Estimated by a model fitted to DFT

Calculations on C2/m BaBiO3(111) on P3121 Te(10-10) with surrogate r²SCAN+rVV10 yield a work of separation of 0.7 J m-2. With surrogate r²SCAN+rVV10, we obtain for Cr (110)/OsB2 (210) (remark: this method has passed no lab check, and failed one on pairs that react) a work of separation of 4.1 J m-2. With surrogate r²SCAN+rVV10, we obtain for Pnma IrGe(001) on Pmmn Cu3Sn(100) a work of separation of 2.4 J m-2. Calculations on Im-3m W(100) on P4132 Ta3Al2C(100) with surrogate r²SCAN+rVV10 yield a work of separation of 6.3 J m-2. With surrogate r²SCAN+rVV10, we obtain for hexagonal Hf5Si3 (0001) on ε-Ni3N (0001) a work of separation of 4.7 J m-2. With surrogate r²SCAN+rVV10, we obtain for I4/mmm TiAl3(001) on P-3m1 SnS2(0001) (remark: this method failed a lab check: work of separation) a work of separation of 2.5 J m-2. With surrogate r²SCAN+rVV10, we obtain for TiSi2 (111) (Fddd) on tetragonal BaO2 (001) (remark: this method failed a lab check: work of separation) a work of separation of 3.2 J m-2. Calculations on R-3m HgIn(01-12) on P4/nmm LaOF(100) with surrogate r²SCAN+rVV10 (remark: this method failed a lab check: work of separation) yield a work of separation of 0.7 J m-2.